Rough figures, taken from calculations and perturbed at random

[approximate DFT-r2SCAN] InGaAs2 (P-4m2), Mg migration by the interstitial mechanism, ordered zinc-blende, charge +2: migration barrier (within the (0 0 1) plane) = 1.25 eV
[approximate DFT-r2SCAN] InP (F-43m), vanadium migration by the interstitial mechanism, zinc-blende, charge +3, unpaired electrons: 2 (remark: The program warned of excitonic_instability at the lowest form or on the highest hop, so an electronic state may not be the lowest): migration barrier (in all three dimensions) = 1.48 eV
[approximate DFT-r2SCAN] wurtzite BeO (P6_3mc), diffusion of interstitial Hf, 2+ charge state: migration barrier (within the (0 0 1) plane) = 2.11 eV
[approximate DFT-r2SCAN] polar orthorhombic HfO2 (Pca2_1), diffusion of interstitial Br, 1- charge state (remark: In r2SCAN a form with the displaced host atom further from the guest, or the host further rearranged, lies up to 0.3 eV below the lowest compact form): migration barrier (along [0 0 1]) = 0.7 eV
[approximate DFT-HSE06] zinc-blende BN (F-43m), diffusion of interstitial Ru, 1+ charge state, unpaired electrons: 1: migration barrier (in all three dimensions) = 2.33 eV
[approximate DFT-HSE06] bulk 2H-MoS2 (P6_3/mmc), diffusion of interstitial Si, neutral charge state: migration barrier (within the (0 0 1) plane) = 0.65 eV
[approximate DFT-r2SCAN] ordered zinc-blende Si0.5Ge0.5 (F-43m), diffusion of interstitial H, 1- charge state: migration barrier (in all three dimensions) = 0.95 eV
[approximate DFT-r2SCAN] ZnS (F-43m), Cl migration by the vacancy mechanism, zinc-blende, on S's site, paired with a vacancy of S, charge +1: migration barrier (in all three dimensions) = 3.15 eV
[approximate DFT-r2SCAN] θ-Al2O3 (C2/m), diffusion of interstitial vanadium, 2+ charge state, unpaired electrons: 3 (remark: r2SCAN's barrier changed by +0.36 eV from the smaller supercell to the larger, so it may not be converged in the cell's size; By the program's test, r2SCAN's top is a crossing of two electronic states, and not a smooth saddle): migration barrier (along [0 1 0]) = 0.23 eV
[approximate DFT-r2SCAN] C54 TiSi2 (Fddd), Ti-vacancy-assisted migration of Ti-site Ag: migration barrier (along [0 1 1]) = 4.22 eV